According to ML-r²SCAN, a CoGa3 contact to CdS (000-1) has an interfacial energy γ of 0.5 J/m^2. According to ML-r²SCAN, the Hf4Pr3Si2N11 (110) surface in No. 100 has a surface formation energy of 1.8 J/m^2.